| Formula | Symmetry | System | Functional | Remark | Result |
|---|---|---|---|---|---|
| Hf1 S4 Sn1 | P21, #4 | - | ML-HSE | - | electronic contribution to the dielectric constant 7.03 |
| Bi1 Hf3 La2 Sn3 | Cmm2, #35 | - | ML-r2SCAN+rVV10 | - | plasma energy 2.31 eV |
| O6 Sr1 Te2 Tl2 | C2/m, #12 | - | ML-r2SCAN+rVV10 | - | effective hole mass 1.14 m_e |
| Pt(111) on BeAl2O4(100) (olivine structure) | - | - | ML-r2SCAN+rVV10 | this method failed a lab check | ideal work of separation (W_sep) 1.56 J/m^2 |
| Al1 In1 Te3 | Cc, #9 | Si replacing Al (Si_Al) | ML-r2SCAN+rVV10 with HSE06 band edges | further charges may be stable | E(+1/0) - E_VBM 1.19 eV |
| Fr8Na16B8Se3S21 | P21 | - | ML-HSEsol | - | static dielectric constant ε_0 7.6 |
| AsSe2 | C2 | Ga on Se's site | ML-r2SCAN+rVV10 with HSE06 band edges | further charges may be stable | E(+1/0) - E_VBM 0.73 eV |
| Ir1 S2 Zr2 | C2/m, #12 | - | ML-r2SCAN+rVV10 | - | estimated E_gap 0.00 eV |
| amorphous Ga50Sn43W7 oxide | - | - | ML-r2SCAN with HSE06's shift | a learned potential made the glass; this method failed a lab check | estimated Tauc gap 3.09 eV |
| monolayer HfSe2 on Cu(111) | - | - | ML-r2SCAN+rVV10 | - | work of separation without relaxation 0.88 J/m^2 |
| amorphous SiO2/HfO2 interface modified by an oxide layer of 50 at.% In and 50 at.% Nb on a cation basis | - | - | ML-r²SCAN | a learned potential made the glass; this method failed a lab check; the HfO2 is largely crystalline | shift in threshold voltage -0.139 V |
| In0.5625Al0.1875Ga0.25As0.75Sb0.25/GaSb heterojunction on a (001) AlP0.1875Sb0.8125 substrate | - | - | ML-HSE06 + SOC | this method failed a lab check | conduction band step from the first layer to the second layer 0.62 eV |